Estimated by a model fitted to DFT

[ML-predicted r2SCAN+rVV10] W2C(111)/SrZrN2(10-14) stack (remark: this method failed a lab check: work of separation): work of separation per unit area = 2.9 J m⁻²
[ML-predicted r2SCAN+rVV10] TmAu(111)/CaNb2O4(010) stack (remark: this method failed a lab check: work of separation): work of separation per unit area = 1.59 J m⁻²
[ML-predicted r2SCAN+rVV10] Ag2SO4(011)/PbS(110) stack: work of separation per unit area = 1.11 J m⁻²
[ML-predicted r2SCAN+rVV10] Cu2CdGeTe4(103)/RuAs2(010) stack: work of separation per unit area = 0.99 J m⁻²
[ML-predicted r2SCAN+rVV10] PbF2(110)/Ge3N4(10-10) stack: work of separation per unit area = 1.34 J m⁻²
[ML-predicted r2SCAN+rVV10] La2BiO2(103)/Ru(10-11) stack: work of separation per unit area = 2.35 J m⁻²
[ML-predicted r2SCAN+rVV10] P4/nmm TaMoN(001) on Pm-3m SrHg(100): work of separation per unit area = 1.39 J m⁻²
[ML-predicted r2SCAN+rVV10] Pm-3m TlCl(110) on I4/mmm Rb2HgO2(110): work of separation per unit area = 0.48 J m⁻²